Estimates for ideal, clean interfaces

Calculations on P-6m2 TaN(10-10) on R-3m GaGeTe(0001) with surrogate r2SCAN+rVV10 (remark: this method failed a lab check: work of separation) yield a separation work of 0.35 J m-2.

With surrogate r2SCAN+rVV10, we obtain for Pnma TcP₃(100) on top of I4̄2m Ag₂BaGeS₄(100) a separation work of 0.76 J m-2.

With surrogate r2SCAN+rVV10, we obtain for P63mc ZnO(0001)A on P63/mmc CuScO2(10-10) a separation work of 1.69 J m-2.

With surrogate r2SCAN+rVV10, we obtain for Cmcm YGe(001) on top of P6₃/mmc K₃Sb(0001) (remark: this method failed a lab check: work of separation) a separation work of 0.73 J m-2.

Calculations on Pnma LaYO₃(100) on top of Cmc2₁ BaZnF₄(010) with surrogate r2SCAN+rVV10 yield a separation work of 0.96 J m-2.

With surrogate r2SCAN+rVV10, we obtain for Im-3m V(100) on P6/mmm NbAu2(11-20) a separation work of 3.88 J m-2.

Calculations on P6̄m2 GaSe(0001) on top of Pm3̄m CsHgF₃(100) with surrogate r2SCAN+rVV10 yield a separation work of 0.41 J m-2.

Calculations on Cmcm HfGe₂(001) on top of Cmcm ZrGe₂(001) with surrogate r2SCAN+rVV10 yield a separation work of 2.98 J m-2.